Surrogate-model predictions

Within ML-predicted r2SCAN+rVV10, Fm-3m LaS(100) on Pm-3m HfRu(111) is found to have a work of separation of 2.6 J/m².